CaNi2Al10 [Cmcm]; ML-r²SCAN; interband ε2 (3 eV): 17.8
Sr2CaPd6Pt3 [R-3m, #166]; ML-r²SCAN; interband ε2 (3 eV): 10.4
CoRh3Pt2 [C2/m, #12]; ML-r²SCAN; interband ε2 (3 eV): 14.4
BiSnTe2 [Cmcm, #63]; ML-r2SCAN+rVV10; interband ε2 (3 eV): 13.6